{"compound": "As2F8O2Sr", "space_group": "P-1", "system": "T = 300 K", "method": "ML-r²SCAN+rVV10", "heat-capacity-weighted relative anharmonic linewidth (% of phonon frequency)": 4.3}
{"compound": "C16H12BrNO3", "space_group": "P-1", "system": "T = 300 K", "method": "ML-DFT (r2SCAN)", "heat-capacity-weighted relative anharmonic linewidth (% of phonon frequency)": 4.2}
{"compound": "CaCoWO4", "space_group": "Imma", "system": "at 300 K", "method": "ML-r²SCAN+U", "heat-capacity-weighted relative anharmonic linewidth (% of phonon frequency)": 2.7}
{"compound": "Hf2N2S", "space_group": "P-3m1", "system": "at 300 K", "method": "ML-DFT (r2SCAN)", "heat-capacity-weighted relative anharmonic linewidth (% of phonon frequency)": 1.0}
{"compound": "AlAs2Na3", "space_group": "Ibam", "system": "T = 300 K", "method": "ML-DFT (r2SCAN)", "heat-capacity-weighted relative anharmonic linewidth (% of phonon frequency)": 4.9}
{"compound": "Mn3O8Sc2", "space_group": "P2/c", "system": "T = 300 K", "method": "ML-r²SCAN+U", "heat-capacity-weighted relative anharmonic linewidth (% of phonon frequency)": 1.8}
{"compound": "ordered Hg0.75Zn0.25Te", "space_group": "I-42m", "system": "T = 300 K", "method": "ML-r²SCAN+rVV10", "heat-capacity-weighted relative anharmonic linewidth (% of phonon frequency)": 6.7}
{"compound": "Ba2Sr2Be3Zn3O16", "space_group": "P63mc", "system": "at 300 K", "method": "ML-DFT (r2SCAN)", "heat-capacity-weighted relative anharmonic linewidth (% of phonon frequency)": 4.5}
{"compound": "Ca4Ga6O12S", "space_group": "I-43m", "system": "T = 300 K", "method": "ML-DFT (r2SCAN)", "heat-capacity-weighted relative anharmonic linewidth (% of phonon frequency)": 2.4}
{"compound": "Au2Ba5O8", "space_group": "I4/mmm", "system": "T = 300 K", "method": "ML-DFT (r2SCAN)", "heat-capacity-weighted relative anharmonic linewidth (% of phonon frequency)": 3.9}
{"compound": "AgAuI6Rb2", "space_group": "I4/mmm", "system": "T = 300 K", "method": "ML-r²SCAN+rVV10", "heat-capacity-weighted relative anharmonic linewidth (% of phonon frequency)": 7.9}
{"compound": "Cs2SnTe3", "space_group": "P2_1/c", "system": "T = 300 K", "method": "ML-r²SCAN+rVV10", "heat-capacity-weighted relative anharmonic linewidth (% of phonon frequency)": 6.4}
{"compound": "CoCrGaO4", "space_group": "Imma", "system": "T = 300 K", "method": "ML-r²SCAN+U", "heat-capacity-weighted relative anharmonic linewidth (% of phonon frequency)": 0.8}
{"compound": "CuLa2O6Ta", "space_group": "R-3", "system": "T = 300 K", "method": "ML-DFT (r2SCAN)", "heat-capacity-weighted relative anharmonic linewidth (% of phonon frequency)": 6.6}
{"compound": "HfS6Zr2", "space_group": "C2/m", "system": "T = 300 K", "method": "ML-r²SCAN+rVV10", "heat-capacity-weighted relative anharmonic linewidth (% of phonon frequency)": 3.3}
{"compound": "FrCl", "space_group": "Pm-3m", "system": "at 300 K", "method": "ML-r²SCAN+rVV10", "heat-capacity-weighted relative anharmonic linewidth (% of phonon frequency)": 5.6}